ML estimates for possibly hypothetical materials (not calculations):

## Sb2Se7 [P-1], (101) surface
an ML model of the study of adsorption in HSE06+D4 (starting from r2SCAN+rVV10's structures) results
adsorption energy of H by HSE06+D4: 0.42 eV

## MgIrHg [P-62m, no. 189], (10-11) surface plane
ML-RPBE results
adsorption energy of N by RPBE: 0.10 eV

## NiIn2Sb3 [P3, no. 143], (0001) surface plane
an ML model of the study of adsorption in HSE06 (starting from r2SCAN's structures) results
adsorption energy of H by HSE06: 0.11 eV

## Nb3Fe4AsC8 [R-3m, no. 166], (10-14) surface plane
ML-RPBE results
adsorption energy of OH by RPBE: -0.34 eV

## LiBe2BO4 [P2_1, no. 4], (001) surface plane
ML-RPBE results
adsorption energy of H by RPBE: 1.36 eV

## Mn3Cr16GaFe4 [C2], (001) surface
ML-RPBE results
adsorption energy of H by RPBE: -0.56 eV

## LuSr6O8 [Fm-3m, no. 225], (111) surface plane
ML-RPBE results
adsorption energy of N by RPBE: 0.72 eV

## ZrSnSr [P-1], (110) surface
ML-BEEF-vdW, on RPBE's structures results
adsorption energy of OOH by BEEF-vdW: 1.29 eV

## LaAgHg5 [P4/mmm, no. 123], (100) surface plane
an ML model of the study of adsorption in HSE06+D4 (starting from r2SCAN's structures) results
adsorption energy of H by HSE06+D4: 0.06 eV

## Nb10P3Ge3 [Fmm2], (100) surface
ML-RPBE results
adsorption energy of H by RPBE: -0.87 eV

## Pt4Cu3In5 [Cm, no. 8], (001) surface plane
an ML model of the study of adsorption in HSE06 (starting from r2SCAN's structures) results
adsorption energy of S by HSE06: -0.67 eV

## HfGeO4 [P2_1/c, no. 14], (010) surface plane
ML-RPBE results
adsorption energy of H by RPBE: 0.55 eV